{"formula": "ZnTi on Al2O3", "xc": "ML-r2SCAN meta-GGA", "remark": "a learned potential made the glass", "work of separation with slabs frozen at the interface geometry [J m-2]": 1.83}
{"formula": "Sc3Ag on Al2O3", "xc": "ML-r2SCAN meta-GGA", "remark": "a learned potential made the glass", "work of separation with slabs frozen at the interface geometry [J m-2]": 4.00}
{"formula": "crystalline InWN2 on HfSiO4", "xc": "ML-r2SCAN meta-GGA", "remark": "a learned potential made the glass", "work of separation with slabs frozen at the interface geometry [J m-2]": 0.81}
{"formula": "crystalline Ta3RuN4 on HfSiO4", "xc": "ML-r2SCAN meta-GGA", "remark": "a learned potential made the glass", "work of separation with slabs frozen at the interface geometry [J m-2]": 0.73}
{"formula": "AlIn on Al2O3, with 4.5 O/nm² at the interface", "xc": "ML-r2SCAN meta-GGA", "remark": "a learned potential made the glass", "work of separation with slabs frozen at the interface geometry [J m-2]": 2.61}
{"formula": "Be3Ta on Al2O3, with 4.5 O/nm² at the interface", "xc": "ML-r2SCAN meta-GGA", "remark": "a learned potential made the glass", "work of separation with slabs frozen at the interface geometry [J m-2]": 2.54}
{"formula": "Ca3Al on HfSiO4", "xc": "ML-r2SCAN meta-GGA", "remark": "a learned potential made the glass", "work of separation with slabs frozen at the interface geometry [J m-2]": 2.71}
{"formula": "largely disordered Al3Pt on Al2O3, with 4.5 O/nm² at the interface", "xc": "ML-r2SCAN meta-GGA", "remark": "a learned potential made the glass", "work of separation with slabs frozen at the interface geometry [J m-2]": 2.72}
{"formula": "Re3Ca on ZrO2", "xc": "ML-r2SCAN meta-GGA", "remark": "a learned potential made the glass", "work of separation with slabs frozen at the interface geometry [J m-2]": 2.90}
{"formula": "Ta on amorphous HfSiO4", "xc": "ML-r2SCAN meta-GGA", "remark": "a learned potential made the glass", "work of separation with slabs frozen at the interface geometry [J m-2]": 2.49}
{"formula": "crystalline W3TaC4 on ZrO2, with 7 O/nm² at the interface", "xc": "ML-r2SCAN meta-GGA", "remark": "a learned potential made the glass", "work of separation with slabs frozen at the interface geometry [J m-2]": 2.73}
{"formula": "HfTa on HfSiO4", "xc": "ML-r2SCAN meta-GGA", "remark": "a learned potential made the glass", "work of separation with slabs frozen at the interface geometry [J m-2]": 2.81}
{"formula": "crystalline PdAu on Al2O3, with 7 O/nm² at the interface", "xc": "ML-r2SCAN meta-GGA", "remark": "a learned potential made the glass", "work of separation with slabs frozen at the interface geometry [J m-2]": 1.74}
{"formula": "Os3Ir on amorphous HfO2 with 4.5 O/nm² between them", "xc": "ML-r2SCAN meta-GGA", "remark": "a learned potential made the glass", "work of separation with slabs frozen at the interface geometry [J m-2]": 2.17}
{"formula": "crystalline Al3Pd on HfO2", "xc": "ML-r2SCAN meta-GGA", "remark": "a learned potential made the glass", "work of separation with slabs frozen at the interface geometry [J m-2]": 2.09}
{"formula": "crystalline Hf3ScN4 on Al2O3", "xc": "ML-r2SCAN meta-GGA", "remark": "a learned potential made the glass", "work of separation with slabs frozen at the interface geometry [J m-2]": 1.21}
{"formula": "Ti3Sr on SiO2", "xc": "ML-r2SCAN meta-GGA", "remark": "a learned potential made the glass", "work of separation with slabs frozen at the interface geometry [J m-2]": 2.58}
{"formula": "crystalline Hf3NbN4 on amorphous HfO2 with 2 O/nm² between them", "xc": "ML-r2SCAN meta-GGA", "remark": "a learned potential made the glass", "work of separation with slabs frozen at the interface geometry [J m-2]": 4.48}
{"formula": "ReLu on Al2O3", "xc": "ML-r2SCAN meta-GGA", "remark": "a learned potential made the glass", "work of separation with slabs frozen at the interface geometry [J m-2]": 3.17}
{"formula": "W3Ru on HfSiO4", "xc": "ML-r2SCAN meta-GGA", "remark": "a learned potential made the glass", "work of separation with slabs frozen at the interface geometry [J m-2]": 1.64}
{"formula": "crystalline Ni3Nb on HfO2", "xc": "ML-r2SCAN meta-GGA", "remark": "a learned potential made the glass", "work of separation with slabs frozen at the interface geometry [J m-2]": 2.90}
{"formula": "BiTi on amorphous HfO2 with 4.5 O/nm² between them", "xc": "ML-r2SCAN meta-GGA", "remark": "a learned potential made the glass", "work of separation with slabs frozen at the interface geometry [J m-2]": 2.96}
{"formula": "largely disordered Ca on Al2O3, with 7 O/nm² at the interface", "xc": "ML-r2SCAN meta-GGA", "remark": "a learned potential made the glass", "work of separation with slabs frozen at the interface geometry [J m-2]": 2.54}
{"formula": "NiRu on amorphous ZrO2", "xc": "ML-r2SCAN meta-GGA", "remark": "a learned potential made the glass", "work of separation with slabs frozen at the interface geometry [J m-2]": 2.00}
{"formula": "GaPd on SiO2", "xc": "ML-r2SCAN meta-GGA", "remark": "a learned potential made the glass", "work of separation with slabs frozen at the interface geometry [J m-2]": 0.08}
{"formula": "largely disordered W3Ir on HfO2, with 4.5 O/nm² at the interface", "xc": "ML-r2SCAN meta-GGA", "remark": "a learned potential made the glass", "work of separation with slabs frozen at the interface geometry [J m-2]": 3.12}
{"formula": "Al3Si on HfSiO4, with 7 O/nm² at the interface", "xc": "ML-r2SCAN meta-GGA", "remark": "a learned potential made the glass", "work of separation with slabs frozen at the interface geometry [J m-2]": 2.38}
{"formula": "crystalline CuIr on ZrO2, with 2 O/nm² at the interface", "xc": "ML-r2SCAN meta-GGA", "remark": "a learned potential made the glass", "work of separation with slabs frozen at the interface geometry [J m-2]": 1.87}
{"formula": "Al3Tc on ZrO2", "xc": "ML-r2SCAN meta-GGA", "remark": "a learned potential made the glass", "work of separation with slabs frozen at the interface geometry [J m-2]": 2.04}
{"formula": "crystalline NbW on amorphous HfO2 with 7 O/nm² between them", "xc": "ML-r2SCAN meta-GGA", "remark": "a learned potential made the glass", "work of separation with slabs frozen at the interface geometry [J m-2]": 3.00}
{"formula": "crystalline NbTaN2 on amorphous ZrO2 with 2 O/nm² between them", "xc": "ML-r2SCAN meta-GGA", "remark": "a learned potential made the glass", "work of separation with slabs frozen at the interface geometry [J m-2]": 4.08}
{"formula": "Tl3Tc on amorphous Al2O3 with 4.5 O/nm² between them", "xc": "ML-r2SCAN meta-GGA", "remark": "a learned potential made the glass", "work of separation with slabs frozen at the interface geometry [J m-2]": 1.70}